tetragonal SrBe$_3$Si$_{11}$Ru$_{14}$ [I4/mmm] by ML-DFT (r2SCAN) => plasma frequency 4.15 eV
hexagonal Ti$_6$CuGa [P-6m2] by ML-DFT (r2SCAN) => plasma frequency 1.90 eV